Estimates for ideal, clean interfaces

compound & method & remark & work of separation [J/m²] \\
\hline
rhombohedral BaSiF6(11-20) covered by orthorhombic Cu2GeTe3(101) & ML-predicted r2SCAN+rVV10 & this method failed a lab check: work of separation & 0.3 \\
hexagonal AuSn(10-10) covered by tetragonal SrNb4O6(001) & ML-predicted r2SCAN+rVV10 & - & 1.1 \\
Fm-3m NiSi2(110) on Fm-3m YH2(111) & ML-predicted r2SCAN+rVV10 & - & 1.9 \\
orthorhombic CaH2(001) covered by cubic C(100) & ML-predicted r2SCAN+rVV10 & - & 2.7 \\